Surrogate-model predictions

P63/mmc Zr(10-11) on Fm-3m NaI(110) by estimated r2SCAN+rVV10 (remark: this method failed a lab check: work of separation) => work of separation per unit area 0.78 J/m²
lanthanum tristannide (100) deposited on thorium mononitride (100) by estimated r2SCAN+rVV10 => work of separation per unit area 1.74 J/m²
cesium chloride (110) deposited on cubic cadmium sulfide (110) by estimated r2SCAN+rVV10 => work of separation per unit area 0.46 J/m²
lithium selenide (111) deposited on cubic cadmium selenide (111)A by estimated r2SCAN+rVV10 => work of separation per unit area 0.63 J/m²
zirconium trialuminide (001) deposited on magnesium germanium phosphide (110) by estimated r2SCAN+rVV10 (remark: this method failed a lab check: work of separation) => work of separation per unit area 1.63 J/m²
LaMg$_{3}$ (100) deposited on Ir$_{2}$Si (010) by estimated r2SCAN+rVV10 => work of separation per unit area 3.18 J/m²
platinum (100) deposited on nickel(II) sulfide (11-20) by estimated r2SCAN+rVV10 => work of separation per unit area 2.52 J/m²
I41md NbP(103) on Fm-3m CoSi2(111) by estimated r2SCAN+rVV10 => work of separation per unit area 2.26 J/m²
hafnium disilicide (021) deposited on actinium dihydride (110) by estimated r2SCAN+rVV10 => work of separation per unit area 1.37 J/m²
Pa-3 CuS2(100) on Cmc21 BaMgF4(010) by estimated r2SCAN+rVV10 (remark: this method failed a lab check: work of separation) => work of separation per unit area 0.3 J/m²
P42/mnm CrO2(110) on P-4m2 CdZnTe2(100) [zincblende (110)] by estimated r2SCAN+rVV10 (remark: this method failed a lab check: work of separation) => work of separation per unit area 1 J/m²
Pm-3m TbHg(111) on Fm-3m ScS(100) by estimated r2SCAN+rVV10 => work of separation per unit area 1.38 J/m²